Approximate values from a learned model for known or invented materials.

With ML-G0W0 with spin-orbit coupling, we obtain for Cd8Lu3LaLi4Te16 (P-3m1, no. 164) an estimated band gap Eg of 2.1 eV.

Calculations on GaLa8Ge2 (C2/m, no. 12) with ML-HSE06 yield an estimated band gap Eg of 0.0 eV.

Calculations on HgGa2SnSb4 (I-4) with ML-HSE06 yield an estimated band gap Eg of 0.1 eV.

With ML-HSE06, we obtain for YSb (F-43m, no. 216) an estimated band gap Eg of 2.0 eV.

Calculations on Ca2TeI2 (R-3m, no. 166) with ML-HSE06+D3 yield an estimated band gap Eg of 3.3 eV.

Calculations on Cd2OS (P31) with ML-HSE06+D3 yield an estimated band gap Eg of 1.3 eV.

With ML-HSE06, we obtain for HfLa2SrN4 (Cmcm, no. 63) an estimated band gap Eg of 1.8 eV.

With ML-HSE06+D3, we obtain for USc3Rb3Se8 (R-3m, no. 166) an estimated band gap Eg of 2.2 eV.

With ML-HSE06, we obtain for Ga2YLaGe2C (Cm, no. 8) an estimated band gap Eg of 0.0 eV.

Calculations on KThAsO (P-3m1, no. 164) with ML-G0W0 with spin-orbit coupling yield an estimated band gap Eg of 2.0 eV.

Calculations on RbPb2ReCl8 (P-1) with ML-HSE06 yield an estimated band gap Eg of 1.6 eV.

With ML-evGW0, we obtain for AlGaSrS4 (P4/nbm, no. 125) an estimated band gap Eg of 4.8 eV.

With ML-HSE06, we obtain for Al2TeSe2 (Cc, no. 9) an estimated band gap Eg of 2.7 eV.

With ML-HSE06, we obtain for NbIrSr2O6 (P2_1/c, no. 14) an estimated band gap Eg of 2.6 eV.

Calculations on Hf3Cu4S8 (P4_332, no. 212) with ML-HSE06 yield an estimated band gap Eg of 1.6 eV.

With ML-HSE06, we obtain for Ca2Mn3Bi2Pt3O13 (P-1) an estimated band gap Eg of 1.4 eV.

Calculations on ZnGa3GeP5 (R-3) with ML-HSE06 yield an estimated band gap Eg of 1.5 eV.

With ML-HSE06, we obtain for TiDyO3Cl (C2/m, no. 12) (remark: 4f levels left out) an estimated band gap Eg of 5.0 eV.

Calculations on BiNa2Cs (Pmmn, no. 59) with ML-HSE06+D3 yield an estimated band gap Eg of 0.4 eV.

Calculations on Hf4NbCa7O17F (Pc, no. 7) with ML-HSE06 yield an estimated band gap Eg of 5.2 eV.

With ML-HSE06, we obtain for CoTi2Np2Ba2O14 (P2, no. 3) an estimated band gap Eg of 2.7 eV.

With ML-HSE06, we obtain for C15H16INO3 (P2_1, no. 4) an estimated band gap Eg of 4.3 eV.

With ML-DD-r²SCANH with spin-orbit coupling, we obtain for CuSiSnS4 (Imma) an estimated band gap Eg of 0.7 eV.

Calculations on Zn3Mg4Te3Se4 (P2_1/c, no. 14) with ML-GW (G0W0@HSE06) yield an estimated band gap Eg of 3.5 eV.

Calculations on Zn4BaO5 (Cm, no. 8) with ML-HSE06 yield an estimated band gap Eg of 2.8 eV.

Calculations on HgCa2Se3 (C2/c, no. 15) with ML-DD-r²SCANH with spin-orbit coupling yield an estimated band gap Eg of 1.9 eV.

With ML-DD-r²SCANH with spin-orbit coupling, we obtain for Cd3SbO7Al (Pna2_1, no. 33) an estimated band gap Eg of 3.7 eV.

Calculations on Ag2Mo6Pb4Se8O33 (C2/c) with ML-HSE06 yield an estimated band gap Eg of 3.3 eV.

With ML-evGW0, we obtain for La2TiN2 (R-3m, no. 166) an estimated band gap Eg of 0.2 eV.

Calculations on MgSe (Fm-3m, no. 225) with ML-HSEsol yield an estimated band gap Eg of 2.7 eV.

With ML-HSE06, we obtain for Mn2S3 (C2/c) an estimated band gap Eg of 0.2 eV.

With ML-HSE06, we obtain for CoRaP2O7 (Pmc2_1, no. 26) an estimated band gap Eg of 5.0 eV.